Estimates, from a fitted model

For each compound: ML-estimated band gap [electron volts]; ML-estimated volume per atom [Å³]; ML-estimated bulk modulus [GPa]; ML-estimated Debye temperature [kelvins]; ML-estimated Youngs modulus [gigapascals]
LiIn₅S₈ (space group Fd3̄m, no. 227), 2.16, 22, 68, 261, 63
SrAg₂Hg₂O₄, 2.04, 17.2, 59, 180, 50
CrAlCo₂O₅, 2.83, 9.9, 189, 601, 221
LiCdAs, 0.60, 20, 52, 299, 81
Cs₀.₈₅Li₀.₁₅Lu₇Se₁₁, 1.73, 28, 47.7, 195, 62
AuC₂H₆SeCl₃, 2.80, 15.1, 10.4, 160, 12.3
CrGd2Br2O11, 3.00, 14.5, 55, 288, 61
ScBiP₂O₈, 4.29, 13.0, 81, 437, 115